compound, space group, case, method, result
CrSbI6, C2, T = 300 K, ML-r²SCAN+U+rVV10, phonon frequency below which 90% of the heat is carried 59.6 cm-1
In3ScP4, P63mc, -, ML-r²SCAN+rVV10, max. phononic bandgap width 53 cm-1
AuNi6Co6Fe2Ga, Cmm2, -, ML-r²SCAN, C33 289 GPa
orthorhombic HfGeTe4(010) on cubic TiN(100), -, -, ML-r²SCAN+rVV10, shortest interatomic distance across the interface 2.91 Å
"Si0.09375Ge0.90625/Al0.25Ga0.75As, strained to GaP (001)", -, -, ML-HSE06 with spin–orbit coupling, predicted Eg(second layer) 1.50 eV
Zr5Sr2N8, Cm, -, ML-r²SCAN, volume per atom 14.3 A^3/atom
Sn4AlTe4, Pbam, -, ML-r²SCAN+rVV10, energy of formation including the spin-orbit interaction -0.20 eV/atom
Pt4SnIn2Zn8Y12, P4/mmm, -, ML-r²SCAN, cohesive energy Ec including the spin-orbit interaction 4.01 eV/atom
SnMgAg2O4, P1, -, ML-r²SCAN+rVV10 and r²SCAN, electron polaron binding energy 53 meV
Sn2Pt9V, P4/mmm, -, ML-r²SCAN, total DOS at the Fermi energy calculated with SOC 0.434 per eV per atom
GaIrNiHf, F-43m, -, ML-r²SCAN, reflectivity at 650 nm 43.3 %
NbAlBa2O6, Fm-3m, -, ML-r²SCAN, intensity of the strongest infrared line 6800 km/mol
Y2V2Ge2C, I4/mmm, -, ML-r²SCAN, resistivity–mean free path product along the best axis 27.1 ×10⁻¹⁶ Ω m²
GaCu14Si, P4/mmm, -, ML-r²SCAN, cohesive energy Ec 3.92 eV/atom
MnGa2Sb2(VO4)6, R-3, -, ML-r²SCAN+U, crystal density 3.70 g/cm³
Ho6Al4Ni3Pd9, Im-3m, -, ML-r²SCAN, C44 53.9 GPa